Estimates for ideal, clean interfaces

[ML-predicted r2SCAN+rVV10] Ba₂OTe(001) with a LaSb(100) overlayer (remark: this method failed a lab check: work of separation): separation work = 0.3 J/m2
[ML-predicted r2SCAN+rVV10] Ti₂GaN(0001) with a Ca(110) overlayer: separation work = 2.1 J/m2
[ML-predicted r2SCAN+rVV10] SrIn₂O₄(001) with a cubic CsPbBr₃(110) overlayer: separation work = 0.8 J/m2
[ML-predicted r2SCAN+rVV10] SrCO₃(101) with a FeSn(202̄1) overlayer (remark: this method failed a lab check: work of separation): separation work = 0.7 J/m2
[ML-predicted r2SCAN+rVV10] I41/a ZrGeO4(112) on Fm-3m KBr(100): separation work = 0.5 J/m2
[ML-predicted r2SCAN+rVV10] Pm-3m ScRh3(111) on Cmcm CaAg(010): separation work = 2.3 J/m2
[ML-predicted r2SCAN+rVV10] YNiBi(110) with a Nb(110) overlayer (remark: this method failed a lab check: work of separation): separation work = 3 J/m2
[ML-predicted r2SCAN+rVV10] Ce(001)/TiAl-terminated Ti₃AlN(001) (antiperovskite structure) (remark: this method has passed no lab check, and failed one on pairs that react): ideal work of separation (W_sep) = 2.4 J/m2
[ML-predicted r2SCAN+rVV10] P31c Si3N4(10-10) on R-3m Ba3As2O8(01-12): separation work = 2.2 J/m2
[ML-predicted r2SCAN+rVV10] Cu(001)/Nb₂C(011̄2) (anti-CdI2 structure) (remark: this method has passed no lab check, and failed one on pairs that react): ideal work of separation (W_sep) = 3.2 J/m2
[ML-predicted r2SCAN+rVV10] Sr₂NI(101̄4) with an Ir₃Ge₇(110) overlayer (remark: this method failed a lab check: work of separation): separation work = 1 J/m2
[ML-predicted r2SCAN+rVV10] BaI₂(101) with a hexagonal NbN(101̄0) overlayer (remark: this method failed a lab check: work of separation): separation work = 0.3 J/m2